interface of GaSb with In₀.₈₁₂₅Al₀.₁₂₅Ga₀.₀₆₂₅As₀.₇₅Sb₀.₂₅ (substrate: In₀.₂₅Al₀.₇₅Sb(001)) | ML-HSE06+SOC (remark: this method failed a lab check) | conduction band discontinuity ΔEc (positive if higher in In₀.₈₁₂₅Al₀.₁₂₅Ga₀.₀₆₂₅As₀.₇₅Sb₀.₂₅) -0.55 eV
interface of GaAsP (50% P) with AlGaP (68.75% Al) (substrate: GaAs(001)) | ML-HSE06+SOC (remark: this method failed a lab check) | conduction band discontinuity ΔEc (positive if higher in Al₀.₆₈₇₅Ga₀.₃₁₂₅P) -0.45 eV
interface of SiGe (25% Ge) with SiSn (3.125% Sn) (substrate: Ge(001)) | ML-HSE06+SOC (remark: this method failed a lab check) | conduction band discontinuity ΔEc (positive if higher in Si₀.₉₆₈₇₅Sn₀.₀₃₁₂₅) -0.13 eV
interface of InAs with InAlAs (81.25% In) (substrate: In₀.₂₅Ga₀.₇₅As(001)) | ML-HSE06+SOC (remark: this method failed a lab check) | conduction band discontinuity ΔEc (positive if higher in In₀.₈₁₂₅Al₀.₁₈₇₅As) 0.29 eV